Estimated by a model fitted to DFT

| formula | method | remark | W$_{sep}$ [J/m²] |
|---|---|---|---|
| bcc W (111)/ScPt (110) interface | estimated r²SCAN+rVV10 | - | 3.57 |
| In (101)/Mo$_{3}$Ge (111) interface | estimated r²SCAN+rVV10 | - | 2.92 |
| LiGa (111)/Pm (0001) interface | estimated r²SCAN+rVV10 | - | 1.64 |
| I4/mmm TiGa3(112) on F-43m SiGe(110) | estimated r²SCAN+rVV10 | this method failed a lab check: work of separation | 2.21 |
| BaWO$_{4}$ (112)/RbSmO$_{2}$ (10-14) interface | estimated r²SCAN+rVV10 | - | 0.75 |
| tetragonal ZrO$_{2}$ (001)/Bi$_{2}$Te$_{2}$S (0001) interface | estimated r²SCAN+rVV10 | - | 0.32 |
| hexagonal Co (10-11)/RuP$_{2}$ (010) interface | estimated r²SCAN+rVV10 | this method failed a lab check: work of separation | 3.45 |
| ScPt$_{3}$ (110)/LaS (100) interface | estimated r²SCAN+rVV10 | - | 2.83 |
| Al3Sc(111) on PdCoO2(01−12) (delafossite structure) | estimated r²SCAN+rVV10 | this method has passed no lab check, and failed one on pairs that react | 2.98 |
| NbP (001)/CsH (100) interface | estimated r²SCAN+rVV10 | this method failed a lab check: work of separation | 1.09 |
| NiS (11-20)/ScGe (001) interface | estimated r²SCAN+rVV10 | - | 2.06 |
| Fm-3m Ir(111) on R-3m Ba3V2O8(0001) | estimated r²SCAN+rVV10 | this method failed a lab check: work of separation | 0.57 |
| Au (111)/RbLaO$_{2}$ (0001) interface | estimated r²SCAN+rVV10 | this method failed a lab check: work of separation | 0.52 |
| ZrPtGe (100)/Zr$_{2}$Ni (101) interface | estimated r²SCAN+rVV10 | - | 3.43 |
| Pt$_{2}$B (0001)/AlN (10-10) interface | estimated r²SCAN+rVV10 | this method failed a lab check: work of separation | 2.61 |
| VB (111) (CrB structure)/NiAl (110) interface | estimated r²SCAN+rVV10 | this method has passed no lab check, and failed one on pairs that react | 3.92 |
| P4/nmm ZrSiSe(001) on Pca21 HfO2(100) | estimated r²SCAN+rVV10 | this method failed a lab check: work of separation | 1.05 |
| P6422 TaSi2(10-10) on Pm-3m LaPd3(110) | estimated r²SCAN+rVV10 | - | 3.73 |
| PtGe$_{2}$ (010)/Cu (111) interface | estimated r²SCAN+rVV10 | - | 2.38 |
| TiN (100)/Nb$_{21}$S$_{8}$ (110) interface | estimated r²SCAN+rVV10 | - | 2.63 |
| AcH$_{2}$ (110)/Ba$_{4}$Ta$_{2}$O$_{9}$ (0001) interface | estimated r²SCAN+rVV10 | this method failed a lab check: work of separation | 0.93 |
| K$_{2}$O (111)/RbTmS$_{2}$ (10-11) interface | estimated r²SCAN+rVV10 | - | 0.43 |
| TaB (010)/Zn (0001) interface | estimated r²SCAN+rVV10 | - | 3.61 |
| YCu$_{5}$ (10-10)/AgTcO$_{4}$ (001) interface | estimated r²SCAN+rVV10 | this method failed a lab check: work of separation | 3.25 |